Within ML-r2SCAN, monoclinic B₂CoMnW₂ in Cm is found to have a Fermi velocity vF (rms) of 2.31 ×10⁵ m/s.

triclinic Cu₉PdSi₆Sr₃Ti₃ in P1 was studied in ML-r2SCAN, where its Fermi velocity vF (rms) equals 2.61 ×10⁵ m/s.

rhombohedral BCe₂CoIrMg₈ in R3̄m was studied in ML-r2SCAN, where its Fermi velocity vF (rms) equals 2.30 ×10⁵ m/s.

orthorhombic AlLiSi in Cmmm was studied in ML-r2SCAN, where its Fermi velocity vF (rms) equals 5.92 ×10⁵ m/s.

Within ML-r2SCAN, cubic AgCl₈K₆ in Fm3̄m is found to have a Fermi velocity vF (rms) of 0.92 ×10⁵ m/s.

Ba2Pd6Bi3 in P-62m was studied in ML-r2SCAN, where its Fermi velocity vF (rms) equals 4.43 ×10⁵ m/s.

Cs2SrLa in Immm was studied in ML-r2SCAN, where its Fermi velocity vF (rms) equals 2.61 ×10⁵ m/s.

Within ML-r2SCAN, tetragonal Co₂CrNZn in P4/mmm is found to have a Fermi velocity vF (rms) of 2.88 ×10⁵ m/s.

Y3Al3Zn5Ag2Rh in C2/c was studied in ML-r2SCAN, where its Fermi velocity vF (rms) equals 4.51 ×10⁵ m/s.

monoclinic Au₅PdPt₂Sc₅Sn in Pm was studied in ML-r2SCAN, where its Fermi velocity vF (rms) equals 4.17 ×10⁵ m/s.

orthorhombic SiYZr in Fmmm was studied in ML-r2SCAN, where its Fermi velocity vF (rms) equals 2.83 ×10⁵ m/s.

monoclinic Co₂Te₆W in C2/m was studied in ML-r2SCAN+rVV10, where its Fermi velocity vF (rms) equals 3.18 ×10⁵ m/s.

hexagonal Ag₆La₂Si₉ in P6/mmm was studied in ML-r2SCAN, where its Fermi velocity vF (rms) equals 5.35 ×10⁵ m/s.

IrGe in P-3c1 was studied in ML-r2SCAN, where its Fermi velocity vF (rms) equals 6.90 ×10⁵ m/s.

TeSb3 in Pmm2 was studied in ML-r2SCAN+rVV10, where its Fermi velocity vF (rms) equals 11.3 ×10⁵ m/s.

Within ML-r2SCAN, tetragonal MgSiY in I4/mmm is found to have a Fermi velocity vF (rms) of 4.66 ×10⁵ m/s.

Within ML-r2SCAN, hexagonal In₄PbSr in P6/mmm is found to have a Fermi velocity vF (rms) of 9.3 ×10⁵ m/s.

Within ML-r2SCAN, Cu3BF7 in Cm is found to have a Fermi velocity vF (rms) of 0.89 ×10⁵ m/s.

Within ML-r2SCAN, orthorhombic Dy₃Os in Pnma is found to have a Fermi velocity vF (rms) of 2.49 ×10⁵ m/s.

cubic BeW in Fd3̄m was studied in ML-r2SCAN, where its Fermi velocity vF (rms) equals 4.81 ×10⁵ m/s.

tetragonal Nb₄ScTe₅ in I4/mmm was studied in ML-r2SCAN+rVV10, where its Fermi velocity vF (rms) equals 3.93 ×10⁵ m/s.

cubic InMgS₂ in Fm3̄m was studied in ML-r2SCAN, where its Fermi velocity vF (rms) equals 7.84 ×10⁵ m/s.

Within ML-r2SCAN, AlVIr6 in P-6m2 is found to have a Fermi velocity vF (rms) of 4.20 ×10⁵ m/s.

Within ML-r2SCAN, tetragonal La₂OPdSc in P4/mmm is found to have a Fermi velocity vF (rms) of 3.60 ×10⁵ m/s.

Ni3AgSb8 in R-3 was studied in ML-r2SCAN, where its Fermi velocity vF (rms) equals 5.33 ×10⁵ m/s.

Within ML-r2SCAN, rhombohedral Al₂Ir₃La₅Ni₂Pt₃ in R3̄m is found to have a Fermi velocity vF (rms) of 3.51 ×10⁵ m/s.

Within ML-r2SCAN+rVV10, tetragonal Bi₂PSc₄ in I4̄2d is found to have a Fermi velocity vF (rms) of 1.89 ×10⁵ m/s.

cubic CuHf₂Rh in Fm3̄m was studied in ML-r2SCAN, where its Fermi velocity vF (rms) equals 4.61 ×10⁵ m/s.

Ru3In2Sb in Cmcm was studied in ML-r2SCAN, where its Fermi velocity vF (rms) equals 4.55 ×10⁵ m/s.

FeGa4Sn2 in R-3m was studied in ML-r2SCAN, where its Fermi velocity vF (rms) equals 6.40 ×10⁵ m/s.

orthorhombic N₄SnTi₆ in Cmcm was studied in ML-r2SCAN, where its Fermi velocity vF (rms) equals 2.69 ×10⁵ m/s.

Within ML-r2SCAN, tetragonal Mn₂PdPt₃ in P4/mmm is found to have a Fermi velocity vF (rms) of 4.85 ×10⁵ m/s.